Learned estimates of DFT results for real and hypothetical materials (not calculations):

hexagonal TiB2 (0001)/InSe (0001) [P-6m2] stack by ML-r2SCAN+rVV10 with HSE06 band edges (remark: this method failed a lab check) -> n-type Schottky barrier height 0.6 eV
cubic Nb3Ge (110)/hexagonal GaN (0001)A stack by ML-r2SCAN+rVV10 with HSE06 band edges (remark: this method failed a lab check) -> n-type Schottky barrier height 1.1 eV
cubic PrH2 (111)/tetragonal Ca2ZnN2 (001) stack by ML-r2SCAN+rVV10 with HSE06 band edges (remark: this method failed a lab check; 4f levels left out) -> n-type Schottky barrier height 0.5 eV
Im-3m Mo(100) on R-3m CuAlO2(01-12) by ML-r2SCAN+rVV10 with HSE06 band edges (remark: this method failed a lab check) -> n-type Schottky barrier height 1.5 eV
orthorhombic ScSi (010)/orthorhombic MoO3 (100) stack by ML-r2SCAN+rVV10 with HSE06 band edges (remark: this method failed a lab check) -> n-type Schottky barrier height 0.3 eV
P6/mmm La10Si8O3(10-10) on I-42d CaGeN2(101) by ML-r2SCAN+rVV10 with HSE06 band edges (remark: this method failed a lab check) -> n-type Schottky barrier height 1.7 eV
cubic LaMg3 (110)/orthorhombic Ca2SnO4 (101) stack by ML-r2SCAN+rVV10 with HSE06 band edges (remark: this method failed a lab check) -> n-type Schottky barrier height 0.4 eV
cubic HfN (100)/monoclinic HfO2 (111) stack, coincidence cell 2 by ML-r2SCAN+rVV10 with HSE06 band edges (remark: this method failed a lab check) -> n-type Schottky barrier height 0.8 eV
rhombohedral Y2C (0001)/orthorhombic MoO3 (100) stack by ML-r2SCAN+rVV10 with HSE06 band edges (remark: this method failed a lab check) -> n-type Schottky barrier height 0.2 eV
cubic Au (100)/orthorhombic SrY2O4 (001) stack by ML-r2SCAN+rVV10 with HSE06 band edges (remark: this method failed a lab check) -> n-type Schottky barrier height 2.7 eV
P4132 Ta3Al2C(100) on Fd-3m La2Hf2O7(110) by ML-r2SCAN+rVV10 with HSE06 band edges (remark: this method failed a lab check) -> n-type Schottky barrier height 1.8 eV
cubic Ti3AlN (100)/cubic ScF3 (100) stack, coincidence cell 2 by ML-r2SCAN+rVV10 with HSE06 band edges (remark: this method failed a lab check) -> n-type Schottky barrier height 1.7 eV
tetragonal Mo2N (001)/hexagonal BaAl2O4 (0001) stack by ML-r2SCAN+rVV10 with HSE06 band edges (remark: this method failed a lab check) -> n-type Schottky barrier height 1.3 eV
cubic VTc (100)/cubic LiH (100) stack, coincidence cell 2 by ML-r2SCAN+rVV10 with HSE06 band edges (remark: this method failed a lab check) -> n-type Schottky barrier height 0.6 eV
P63/mmc Be(0001) on P-3c1 Mg4Nb2O9(0001), fit 2 by ML-r2SCAN+rVV10 with HSE06 band edges (remark: this method failed a lab check) -> n-type Schottky barrier height 4.0 eV
Fm-3m Pt(110) on I-42d CuGaTe2(110) by ML-r2SCAN+rVV10 with HSE06 band edges (remark: this method failed a lab check) -> n-type Schottky barrier height 0.7 eV
tetragonal In (110)/orthorhombic Sr3SiO (010) stack by ML-r2SCAN+rVV10 with HSE06 band edges (remark: this method failed a lab check) -> n-type Schottky barrier height 0.7 eV
cubic VTc (111)/hexagonal BN (0001) stack by ML-r2SCAN+rVV10 with HSE06 band edges (remark: this method failed a lab check) -> n-type Schottky barrier height 2.0 eV
hexagonal Zr2InN (0001)/rhombohedral SmSI (0001) stack by ML-r2SCAN+rVV10 with HSE06 band edges (remark: this method failed a lab check; 4f levels left out) -> n-type Schottky barrier height 0.5 eV
cubic ScAl3 (110)/tetragonal Sr2TiO4 (001) stack, coincidence cell 2 by ML-r2SCAN+rVV10 with HSE06 band edges (remark: this method failed a lab check) -> n-type Schottky barrier height 0.0 eV
orthorhombic CaAg (001)/tetragonal Cu2ZnGeS4 (001) stack by ML-r2SCAN+rVV10 with HSE06 band edges (remark: this method failed a lab check) -> n-type Schottky barrier height 0.6 eV
P4/nmm ZrS(001) on C2/c YNbO4(010) by ML-r2SCAN+rVV10 with HSE06 band edges (remark: this method failed a lab check) -> n-type Schottky barrier height 0.5 eV
tetragonal NbGa3 (001)/rhombohedral AgInO2 (01-12) stack by ML-r2SCAN+rVV10 with HSE06 band edges (remark: this method failed a lab check) -> n-type Schottky barrier height -0.2 eV
orthorhombic NiGe (101)/monoclinic Ga2O3 (100) stack by ML-r2SCAN+rVV10 with HSE06 band edges (remark: this method failed a lab check) -> n-type Schottky barrier height 0.4 eV
Pm-3n W(110) on P42/mnm ZnF2(100), fit 2 by ML-r2SCAN+rVV10 with HSE06 band edges (remark: this method failed a lab check) -> n-type Schottky barrier height 1.5 eV
orthorhombic Ti6Ge5 (110)/rhombohedral BaB2O4 (11-20) stack by ML-r2SCAN+rVV10 with HSE06 band edges (remark: this method failed a lab check) -> n-type Schottky barrier height 1.8 eV
cubic Cu (111)/orthorhombic Te2SO7 (010) stack, coincidence cell 2 by ML-r2SCAN+rVV10 with HSE06 band edges (remark: this method failed a lab check) -> n-type Schottky barrier height 0.5 eV
cubic VTc (111)/rhombohedral GeSb2Te4 (0001) stack by ML-r2SCAN+rVV10 with HSE06 band edges (remark: this method failed a lab check) -> n-type Schottky barrier height 0.0 eV
cubic YPt2 (100)/tetragonal WO3 (001) stack by ML-r2SCAN+rVV10 with HSE06 band edges (remark: this method failed a lab check) -> n-type Schottky barrier height -0.9 eV
P-3m1 PtSe2(0001) on C2/c SrGa4O7(110) by ML-r2SCAN+rVV10 with HSE06 band edges (remark: this method failed a lab check) -> n-type Schottky barrier height 2.3 eV
cubic FeCo (110)/rhombohedral CuAlO2 (01-12) stack by ML-r2SCAN+rVV10 with HSE06 band edges (remark: this method failed a lab check) -> n-type Schottky barrier height 1.6 eV
I41/amd Zr9S2(101) on Pbca ZnSb(010) by ML-r2SCAN+rVV10 with HSE06 band edges (remark: this method failed a lab check) -> n-type Schottky barrier height 0.5 eV